| Crystal | Symmetry | Functional | Lattice vibrational free energy at 200 K [meV per atom] |
|---|---|---|---|
| Sr4Ru3NbO12 | No. 166 | ML-r2SCAN | 46 |
| MgCd2BeTe4 | I-4 | ML-r2SCAN+rVV10 | -4 |
| Li2Sm2IrO7 | No. 167 | ML-r2SCAN | 53 |
| Pu2Nb4VS6 | I4/mmm | ML-r2SCAN | 21 |
| W3O8 | No. 55 | ML-r2SCAN+U | 63 |
| Sr4SbAsO | No. 107 | ML-r2SCAN+rVV10 | -5 |
| Dy6Zn2Cr2SiSe16 | No. 155 | ML-r2SCAN | -2 |
| CsCrTe2 | No. 160 | ML-r2SCAN+rVV10 | -16 |